Estimates, from a fitted model

Columns: ML-estimated electrical resistivity [μΩ cm]; ML-estimated bulk modulus [GPa]
CaOs4P8.4As3.6 (Im-3, #204): 751, 169
Li2ScSn: 50, 52
Pd3Rh4Sn13: 46.4, 108
BiS: 166, 40.1
Cr2GeN: 80, 172
B2Ni2SiTm: 51, 179
CCoMo3O2: 152, 259
Ge2Ni3S2: 50, 94
BaCo2Ga9: 26.1, 76
AuSiSm: 96, 101
Pd0.99Si0.01: 12.1, 194
Au2MgSc: 19.7, 105
B6Fe3Y2: 99, 174
KSn2As2: 190, 35.9
BaFeNiP2: 65, 76
As2AuNi2: 46.8, 125
La0.4Ce0.6Cu6: 30.2, 99
Fe3Tl2: 130, 71
Mo1.6Se2.4Re2Te8: 180, 32.6
SrCo1.9Ni0.1As2: 72, 65
LaAl0.9Si1.1: 50, 82
Ca3H2: 15.9, 31.1
Ru0.83Ga0.17: 31.5, 272
Co7Rh: 7.2, 192
CoHg: 42.8, 107
CeAl1.1Si0.9: 71, 84
La2B: 99, 43.6
CaSn2Ni: 32.3, 66
AlPdSm (Pnma, #62): 67, 91
P4/nmm TaBiS: 306, 77
Cu12Ti: 14.0, 139
B2CuZr: 30.5, 190